# Output of a DFT surrogate for known or invented materials

| Formula | Symmetry | System | Theory | Remark | Result |
|---|---|---|---|---|---|
| amorphous B15La85 | - | - | ML-r2SCAN+rVV10 | a learned potential made the glass | density ρ 6.0 g cm⁻³ |
| laffittite (AgHgAsS3) | - | - | ML-HSE06 | - | estimated band gap 2.1 eV |
| Ir (111) bonded to BaO (001) (rock salt structure) | - | - | ML-r2SCAN+rVV10 with HSE06 band edges | - | n-type Schottky barrier height 2.1 eV |
| BaAgScSe3 | Cmcm | (131) surface plane, from the bulk band edges | ML-r2SCAN | - | IP 4.4 eV |
| ZnP2N4 | I-42d | - | ML-HSE06 | - | estimated band gap 5.0 eV |
| SrAs2O6 | C2/c | (110) surface, from the bulk band edges | ML-HSE06 | - | IP 7.7 eV |
| RbLiPbO3 | P2_1/m | - | ML-r2SCAN+rVV10 | - | average electron effective mass 0.5 m0 |
| P21/c NdSe2(100) on Fm-3m RbBr(110) | - | - | ML-r2SCAN+rVV10 with HSE06 band edges | 4f levels left out | valence band step from RbBr to NdSe2 2.5 eV |